Source of all values: a machine-learned model estimating the named method's output, not calculations or measurements. Some random noise has been added.

Going by ML-estimated HSE06, the association energy (neutral pair from neutral constituents, > 0 is attractive) for Ru on a lattice site complexed with a Cu interstitial defect in Ge should be 1.3 eV.
The ML-estimated r2SCAN data give the interface segregation energy (referenced to the dopant inside the semiconductor, negative if the best interface site attracts it) for a substitutional Te atom placed at the Y-on-Ge (100) interface (remark: an idealized interface) as about -3.2 eV.
Within ML-estimated HSE06, the complex binding energy (positive means attraction) for neutral defects for a Fe–vacancy defect pair (FeGa–VZn) in ZnGaInO<sub>4</sub> (P2/m, an ordered alloy) comes to about 1.4 eV.
Note on the Nb_Si-Sb_Si associate in diamond cubic silicon (Fd-3m): binding energy (positive if they attract) (between neutral defects) with ML-estimated HSE06 is about 0.9 eV.
The ML-estimated r2SCAN functional places the interface segregation energy (lowest-energy interface site minus semiconductor bulk site) for the Zn_Si substitutional defect sitting between the TaIr₃ film and the Si (110) surface (remark: an idealized interface) at about -2.7 eV.
The ML-estimated r2SCAN number for the relaxed separation energy per unit area of the Ir (111)-on-tetragonal zirconia-structured ZrO₂ (101) interface carrying B at a dose of 4.4e14 cm^-2 (remark: not checked against measurements) is 1.59 J/m².
For Ni (111) on HfSiO₄ (100) with 2.6 atoms/nm² of Mn between them (remark: this method failed a lab check: a work of adhesion's change between two substrates), ML-estimated r2SCAN+rVV10 gives the relaxed separation energy per unit area as about 1.2 J/m².
For a Ca–H defect pair (Ca$_{La}$–H$_{i}$) in hexagonal lanthanum sesquioxide (P$\bar{3}$m1, No. 164), the ML-estimated HSE06 binding energy (positive if they attract) (between neutral defects) is 4.8 eV.
Based on ML-estimated HSE06, the binding energy of the complex for neutral pair from neutral constituents (energy cost of separating the pair) for the Vac(W)-Tiᵢ complex in tungstenite (tungsten disulfide) (P6₃/mmc) is estimated at 5.5 eV.
For Sr on Ge's site next to vanadium on Ge's site in diamond-cubic Ge (Fd-3m), the ML-estimated HSE06 E_bind (positive means attraction) for neutral defects is 2.44 eV.
